Estimates, from a fitted model

Columns: ML-estimated hardness [GPa]; ML-estimated volume per atom [Å³]; ML-estimated coefficient of linear thermal expansion [×10⁻⁶ K⁻¹]; ML-estimated bulk modulus [GPa]
LaZrTiNbV 2.75 21.6 7.6 78
cubic F₀.₃Au₁.₇Pb₀.₉₅₁ (#227) 1.65 20.5 19.7 87
Sc2Co3Ge 9.9 14.30 11.4 142
Tl12Zn2Pb3Se9S2 0.79 28.6 20.3 22.7
Gd₅Y₃O₁₂ 8.1 15.41 8.5 137
La₂Pr₄Nb₂ZnO₁₅ 7.5 14.04 10.2 128
Ag₂ZnSn₀.₅Si₀.₅Se₄ 1.96 24.7 6.7 51
Zn₄Fe 3.35 14.06 19.4 104
Hf₆In₂Sn₃H₁₈C₉ 4.08 11.89 12.3 42.3
CaGdAgS₃ 2.10 22.1 13.8 61
Nd₂B₅ 14.9 13.17 7.5 135
Ga₂Ni₃ 4.53 12.09 14.2 162
YbPt2Si2 (I4/mmm) 6.8 16.78 11.3 159
YbYB₁₀ 25.4 9.86 5.7 171
Cr₅SiB₂ 15.4 10.27 9.5 220
NbPdSb6 3.97 24.1 12.6 85
NdMgAgS3 2.42 21.2 13.8 64
MoC 23.0 10.25 4.9 351
Tm4Pd0.97Pt0.03Cd 2.80 25.3 13.5 68
Eu0.4Bi0.6O0.96 3.50 18.72 14.6 69
Ce₃Ta 0.83 29.3 8.7 35.1
GaMgPt₂ 5.5 15.00 12.9 173
Re₀.₈₅Fe₀.₁₅ 8.4 14.19 6.8 358
Nb0.1Ta0.9C0.94 18.3 11.02 7.1 345